formula, symmetry, system, theory, result
Th4Zr2Ga2CoSb6, Immm, -, ML-DFT-PBEsol, shear modulus 46.8 GPa
W, -, dilute Al impurity, ML-DFT-r2SCAN, heat of solution from its element 0.02 eV
Be7AlAsTe7, Pmm2, -, ML-r2SCAN+rVV10, hole mass 0.43 m_e
CaHI2, C2/m, -, ML-r2SCAN+rVV10, mean electron mass 0.90 m_e
monolayer α-In2Se3 (tetrahedral In down) on Pd(110), -, -, ML-r2SCAN+rVV10, unrelaxed work of separation 1.66 J/m²
cubic ZnS(110)/cubic K2O(110) interface, -, -, ML-r2SCAN+rVV10 with HSE06 band edges, valence offset (film less substrate) -0.34 eV
Y3Mg3PtZn2, P-62m, "neutral missing Pt atom (V_Pt), Pt-rich", ML-DFT-r2SCAN, defect formation energy 3.51 eV
interface between ZrCu5 and InP(001), -, -, ML-DFT-r2SCAN, interface energy 0.17 J/m²
In2ScPd4Sn3, P-4m2, -, ML-DFT-r2SCAN, plasma frequency 4.02 eV
H17C11, Im-3m, (1 1 0) surface, ML-r2SCAN+rVV10, ionization energy 5.15 eV
Ta3MoS8, R3m, -, ML-DFT-HSE06, estimated band gap 0.00 eV
RbAl2AgN2O9, C2/m, -, ML-r2SCAN+rVV10, energy of formation -1.56 eV/atom